Properties predicted by machine learning for possibly hypothetical materials (not calculations).

formula & space group & case & method & lattice thermal conductivity [W/(m K)] \\
\hline
Hf3Zn12In2N14 & C2 & at 300 K & ML-r²SCAN & 15.2 \\
SnBaSr$_2$Se$_4$ & #10 & at 300 K & ML-r2SCAN+rVV10 & 1.37 \\